{"compound": "BaThNi3AsIr4", "space_group": "#57", "method": "ML-r2SCAN meta-GGA", "DOS at E_F [per eV per atom]": 0.594}
{"compound": "Rh6AuZn5", "space_group": "Immm", "method": "ML-r2SCAN meta-GGA", "DOS at E_F [per eV per atom]": 0.78}
{"compound": "Y3ScGa3GeIr", "space_group": "#156", "method": "ML-r2SCAN meta-GGA", "DOS at E_F [per eV per atom]": 0.359}
{"compound": "BaPdSn2", "space_group": "#63", "method": "ML-r2SCAN+rVV10", "DOS at E_F [per eV per atom]": 0.438}
{"compound": "Zr6Mo3S2N6", "space_group": "#194", "method": "ML-r2SCAN meta-GGA", "DOS at E_F [per eV per atom]": 0.289}
{"compound": "PdAu2Sn4", "space_group": "#166", "method": "ML-r2SCAN meta-GGA", "DOS at E_F [per eV per atom]": 0.360}
{"compound": "Zr6VW", "space_group": "Amm2", "method": "ML-r2SCAN meta-GGA", "DOS at E_F [per eV per atom]": 0.95}
{"compound": "ScZnAl", "space_group": "#51", "method": "ML-r2SCAN meta-GGA", "DOS at E_F [per eV per atom]": 0.508}
{"compound": "ScPd2Sn", "space_group": "#225", "method": "ML-r2SCAN meta-GGA", "DOS at E_F [per eV per atom]": 0.432}
{"compound": "Bi3Te", "space_group": "#25", "method": "ML-r2SCAN+rVV10", "DOS at E_F [per eV per atom]": 0.610}
{"compound": "RhGa2", "space_group": "#63", "method": "ML-r2SCAN meta-GGA", "DOS at E_F [per eV per atom]": 0.208}
{"compound": "Ni15AlSi4", "space_group": "#123", "method": "ML-r2SCAN meta-GGA", "DOS at E_F [per eV per atom]": 0.530}